Estimates, from a fitted model

# ML-estimated bandgap [eV]; ML-estimated maximum zone-centre phonon frequency [cm-1]; ML-estimated high-frequency dielectric constant; ML-estimated atomic volume [Å³]
BaPr2Te4 [I-43d] 1.32, 160, 8.9, 35
KPbCl0.15Br2.85 2.81, 170, 3.97, 34
Nb0.12NiSb1.88O6 2.81, 830, 4.10, 11.0
CuHfRbS3 1.62, 340, 6.3, 22
ZnRh1.99Cr0.01O4 2.09, 630, 6.1, 11.0
As2Pb8S13 1.60, 380, 8.8, 26
CoCs4Cu4Se9Sn2 1.30, 260, 5.9, 28
Cr6GeIn2Li2Se15 0.90, 350, 8.7, 22
BrO2PSr 4.90, 950, 3.27, 19.1
Ag1.4Li0.6Te 0.80, 260, 9.8, 23
K6Ta0.41Nb3.59S25 1.95, 530, 5.0, 25
Br3CsPd2 1.50, 250, 4.74, 31
Cs1.94Rb0.06Sn3Sb2S10 2.29, 380, 6.1, 28
K2In3CuS6 2.05, 360, 4.72, 26
BaCs9H24Mn4 2.87, 1400, 3.19, 20
MnSb1.3Bi0.7O4 [P42/mbc, no. 135] 2.37, 690, 4.54, 16.0